compound; space group; case; functional; remark; result
β-Al0.5Ga1.5O3/β-Al0.75In0.5Ga0.75O3 on β-Al0.25Ga1.75O3(010); -; -; an ML model of a dielectric-dependent hybrid + SOC; this method failed a lab check; barrier height for holes going from β-Al0.5Ga1.5O3 to β-Al0.75In0.5Ga0.75O3 0.00 eV
crystalline Nb3HfC4 on amorphous Al2O3 with 7 O/nm² between them; -; -; ML-r2SCAN; "a learned potential made the glass; this method failed a lab check"; eWF 4.46 eV
Tl2Si2O7; P-1; -; ML-r2SCAN; -; hole effective mass 5.5 m0
La4Nb5Si11; Pnma; (001) face; ML-BEEF-vdW, on RPBE's structures; -; ΔE_CO* (BEEF-vdW) -1.42 eV
SrPdCu2Ga; Imm2; -; ML-PBEsol; -; modulus of elasticity in shear 23.3 GPa
aluminum (Al); Im-3m; isolated Zr solute atom; ML-r2SCAN; -; E_sol relative to the pure solute element -1.20 eV
Al2Si3Bi4O15; C2/c; (20-1) face, from the bulk band edges; ML-r2SCAN; -; ionization potential 6.78 eV
orthorhombic Si2N2O(100) covered by orthorhombic ZnCl2(010), coincidence cell 3; -; -; ML-r²SCAN+rVV10 with HSE06 band edges; -; barrier height for holes going from ZnCl2 to Si2N2O -0.65 eV
HgReCl6; C2; -; ML-r²SCAN+rVV10; -; modulus of elasticity in shear 8.0 GPa
amorphous Ag66Ga24Al10 oxide; -; -; ML-r²SCAN with HSE06's shift; "a learned potential made the glass; this method failed a lab check"; estimated Tauc gap energy E_T 2.19 eV
Cd2ZrGeP4; I-4; at a temperature of 300 K; ML-r2SCAN; -; isotopically pure lattice thermal conductivity 8.2 W m-1 K-1
CuSe2 on InAlAs2(110); -; -; ML-r²SCAN with HSE06 band edges; this method failed a lab check; n-SBH 0.68 eV
OsAsS; P21/c; (001) face; ML-r2SCAN; -; ionization potential 5.15 eV
Zn0.25Cd0.75Se/InAs0.125P0.875 on InP(001); -; -; ML-HSE06 + SOC; this method failed a lab check; barrier height for holes going from Zn0.25Cd0.75Se to InAs0.125P0.875 -0.38 eV
LiY4Al9Pt3; P21/m; -; ML-PBEsol; -; bulk modulus 96 GPa
two-layer Nb3MoS8 slab; -; -; ML-r²SCAN+rVV10; this method failed a lab check; separation work 0.376 J/m^2
NiBeN; P-42m; -; ML-r2SCAN; -; modulus of elasticity in shear 91 GPa
film of TiPt8 on AlN(10-10); -; -; ML-r²SCAN with HSE06 band edges; this method failed a lab check; n-SBH 3.07 eV
film of TiFe on Si(110), with Er segregation; -; -; ML-r2SCAN; -; areal energy density of the interface 0.20 J/m^2
tetragonal RuO2(110)/trigonal Te(10-10) interface; -; -; ML-r²SCAN+rVV10; this method failed a lab check; interface separation energy 0.77 J/m^2
glassy As14Hf50Sn19Te17; -; -; ML-r²SCAN with HSE06's shift; "a learned potential made the glass; this method failed a lab check"; estimated Tauc gap energy E_T 1.94 eV
crystalline AgHf/a-SiO2 stack; -; -; ML-r2SCAN; "a learned potential made the glass; this method failed a lab check"; eWF 3.80 eV
Ca2(CN2)Cl2; C2/m; -; ML-r²SCAN+rVV10; without LO-TO splitting; highest phonon wavenumber at q = 0 (without LO–TO splitting) 2124 cm^-1
MnCu2Ge2; P63/m; -; ML-r2SCAN; -; plasma frequency 3.39 eV
MgS0.25Se0.75/In0.75Al0.25P on Hg0.25Cd0.75S(001); -; -; ML-HSE06 + SOC; this method failed a lab check; barrier height for electrons going from MgS0.25Se0.75 to In0.75Al0.25P -0.41 eV
Ni8CuPt3Ir4O32; P2; -; ML-r2SCAN; -; modulus of elasticity in shear 85 GPa
junction between AlP0.0625As0.9375 and GaP0.5As0.5 grown on GaAs(110); -; -; ML-HSE06 + SOC; this method failed a lab check; barrier height for electrons going from AlAs0.9375P0.0625 to GaAs0.5P0.5 0.10 eV
GaN covered by a-Nb0.8Y0.2O2.3; -; -; ML-r²SCAN with hybrid band edges; "a learned potential made the glass; this method failed a lab check"; CBO (Nb0.8Y0.2O2.3 relative to GaN) 0.94 eV
KFeO2; Pna21; (010) surface, from the bulk band edges; ML-r2SCAN; -; ionization potential 4.77 eV
HgGaSeCl; P3m1; interstitial Hg; ML-HSE06; further charges may be stable; (+/0) CTL above the VBM 1.38 eV
Cd(0001) on top of BaO(110); -; -; ML-r²SCAN+rVV10 with HSE06 band edges; -; n-SBH 0.68 eV
CaNb2Al6Bi2O17; P-1; -; ML-r2SCAN; -; m_e* 3.5 m0